Approximate values from a learned model for possibly hypothetical materials (not calculations).

amorphous Si26Ge8S66 | ML-r²SCAN+rVV10 (remark: a learned potential made the glass) | mass density ρ$_{m}$: 2.07 g/cc
amorphous Ta82Fe18 oxide | ML-r²SCAN+rVV10 (remark: a learned potential made the glass) | mass density ρ$_{m}$: 7.32 g/cc
melt-quenched amorphous bismuth-tellurium-selenium (45 at.% Bi, 20 at.% Te and 35 at.% Se) | ML-r²SCAN+rVV10 (remark: a learned potential made the glass) | mass density ρ$_{m}$: 6.79 g/cc
amorphous zirconium-cobalt (71 at.% Zr and 29 at.% Co) | ML-DFT (r2SCAN) (remark: a learned potential made the glass) | mass density ρ$_{m}$: 7.07 g/cc
melt-quenched amorphous In$_{17.5}$Zn$_{13.4}$Sn$_{9.8}$O$_{59.3}$ | ML-r²SCAN+rVV10 (remark: a learned potential made the glass) | mass density ρ$_{m}$: 6.50 g/cc
amorphous Ta28In59Ga13 | ML-r²SCAN+rVV10 (remark: a learned potential made the glass) | mass density ρ$_{m}$: 9.36 g/cc
amorphous La62Hf16Si15K7 oxide | ML-r²SCAN+rVV10 (remark: a learned potential made the glass) | mass density ρ$_{m}$: 6.12 g/cc
melt-quenched amorphous Zn$_{18.8}$In$_{14}$Ga$_{10.9}$O$_{56.2}$ | ML-r²SCAN+rVV10 (remark: a learned potential made the glass) | mass density ρ$_{m}$: 5.96 g/cc
melt-quenched amorphous silver-antimony-selenium-sulfur (13 at.% Ag, 19 at.% Sb, 62 at.% Se and 6 at.% S) | ML-r²SCAN+rVV10 (remark: a learned potential made the glass) | mass density ρ$_{m}$: 5.36 g/cc
amorphous iron-niobium-molybdenum-boron (40 at.% Fe, 26 at.% Nb, 7 at.% Mo and 27 at.% B) | ML-DFT (r2SCAN) (remark: a learned potential made the glass) | mass density ρ$_{m}$: 7.74 g/cc
melt-quenched amorphous Nb$_{15.3}$Sn$_{9.9}$Ga$_{5.1}$In$_{1.6}$O$_{68.1}$ | ML-r²SCAN+rVV10 (remark: a learned potential made the glass) | mass density ρ$_{m}$: 5.28 g/cc
amorphous nickel-cobalt-boron (61 at.% Ni, 26 at.% Co and 13 at.% B) | ML-DFT (r2SCAN) (remark: a learned potential made the glass) | mass density ρ$_{m}$: 8.62 g/cc
amorphous Hf56Ga38Si6 oxide | ML-r²SCAN+rVV10 (remark: a learned potential made the glass) | mass density ρ$_{m}$: 7.56 g/cc
amorphous 43.9Al2O3·30.2BaO·20.1SiO2·5.8SrO | ML-r²SCAN+rVV10 (remark: a learned potential made the glass) | mass density ρ$_{m}$: 3.58 g/cc
amorphous Al80Hf20 oxynitride with 62% N | ML-r²SCAN+rVV10 (remark: a learned potential made the glass) | mass density ρ$_{m}$: 4.89 g/cc
melt-quenched amorphous germanium-antimony-selenium-sulfur (13 at.% Ge, 39 at.% Sb, 34 at.% Se and 14 at.% S) | ML-r²SCAN+rVV10 (remark: a learned potential made the glass) | mass density ρ$_{m}$: 4.96 g/cc